{"formula": "CaPt6Sn6", "sg": "Immm", "xc": "ML-DFT-r2SCAN", "plasma frequency [eV]": 3.71}
{"formula": "InIrS", "sg": "Pmn21", "xc": "ML-DFT-r2SCAN", "r2SCAN electronic dielectric constant": 18.4}
{"formula": "KBiO2", "sg": "Pbca", "xc": "ML-r2SCAN+U+rVV10", "K0 [GPa]": 29.8}
{"formula": "LaTlS3", "sg": "P21/m", "case": "S antisite on the Tl site", "xc": "ML-DFT-HSE06", "remark": "further charges may be stable", "transition level ε(+/0) measured from the VBM [eV]": 0.85}
{"formula": "barium tungstate (101) covered by c-BN (110)", "xc": "ML-r2SCAN+rVV10 with HSE06 band edges", "valence-band edge of BN above that of BaWO4 [eV]": 0.79}
{"formula": "gallium (010)–Al-terminated Ti2AlC (0001) interface", "xc": "ML-r2SCAN+rVV10", "remark": "this method failed a lab check", "reversible work per unit area to separate the interface into two free surfaces [J/m²]": 2.06}
{"formula": "Ca6Sn2P", "sg": "P-62m", "xc": "ML-DFT-r2SCAN", "ΔEf [eV/atom]": -0.81}
{"formula": "PtMnW4O10", "sg": "P42/nbc", "xc": "ML-DFT-HSE06", "electronic part of the relative permittivity (εel)": 7.69}
{"formula": "Hf2Sb2S7", "sg": "Imm2", "case": "(010) surface plane", "xc": "ML-r2SCAN+rVV10", "surface formation energy [J/m²]": 0.22}
{"formula": "gallium antimonide/In0.875Ga0.125As0.875Sb0.125, pseudomorphic on AlSb(001)", "xc": "ML-HSE06 + SOC", "remark": "this method failed a lab check", "valence-band edge of GaSb above that of In0.875Ga0.125As0.875Sb0.125 [eV]": 0.41}
{"formula": "Sc4SiPS2", "sg": "I4/mmm", "xc": "ML-DFT-PBEsol", "ΔEf [eV/atom]": -1.59}
{"formula": "Im-3m Fe(111) on P21/c BaO2H2(001)", "xc": "ML-r2SCAN+rVV10 with HSE06 band edges", "remark": "this method failed a lab check", "Schottky barrier Φn [eV]": 1.97}
{"formula": "HoNbO4", "sg": "P2/c", "case": "Nb interstitial, in the growth that favours it most", "xc": "ML-r2SCAN with HSE06 band edges", "remark": "further charges may be stable", "formation energy with the Fermi level at midgap [eV]": 0.78}
{"formula": "MgPSnIrSbO8", "sg": "P21", "case": "(010) surface", "xc": "ML-DFT-r2SCAN", "valence band maximum below the vacuum level [eV]": 5.32}
{"formula": "CrNb5Se8", "sg": "Pm", "case": "(001) surface plane", "xc": "ML-DFT-r2SCAN", "surface formation energy [J/m²]": 0.54}
{"formula": "YIn11Mo12O48", "sg": "Cmmm", "xc": "ML-r2SCAN+U", "K0 [GPa]": 205}
{"formula": "Si0.5Ge0.5/germanium, pseudomorphic on GaAs(110)", "xc": "ML-HSE06 + SOC", "remark": "this method failed a lab check", "conduction-band edge of Ge above that of Si0.5Ge0.5 [eV]": 0.13}
{"formula": "In0.0625Al0.9375As0.3125P0.6875/AlAs0.6875P0.3125, pseudomorphic on GaAs(001)", "xc": "ML-HSE06 + SOC", "remark": "this method failed a lab check", "conduction-band edge of AlAs0.6875P0.3125 above that of In0.0625Al0.9375As0.3125P0.6875 [eV]": 0.11}
{"formula": "Zr-doped Ni at 500 K", "xc": "ML-DFT-r2SCAN", "ΔG_seg (bulk → GB) [eV]": -1.15}
{"formula": "melt-quenched amorphous Sn0.6In0.21Mg0.16W0.03O1.765", "xc": "ML-r2SCAN+rVV10", "remark": "a learned potential made the glass", "formation energy per atom [eV/atom]": -1.92}
{"formula": "a-W0.7Ca0.3", "xc": "ML-DFT-r2SCAN", "remark": "a learned potential made the glass", "density [g/cc]": 10.05}
{"formula": "calcium hafnate/SrHf0.25Sn0.75O3, pseudomorphic on SrTiO3(001)", "xc": "an ML model of a dielectric-dependent hybrid + SOC", "remark": "this method failed a lab check", "conduction-band edge of SrHf0.25Sn0.75O3 above that of CaHfO3 [eV]": -1.38}
{"formula": "nickel monoaluminide (111)/lead iodide (0001) [4H polytype]", "xc": "ML-r2SCAN+rVV10", "remark": "this method failed a lab check", "work per unit area to separate the interface into two free surfaces [J/m²]": 0.46}
{"formula": "TaNb2Al", "sg": "Cmmm", "xc": "ML-DFT-r2SCAN", "predicted electronic band gap [eV]": 0.00}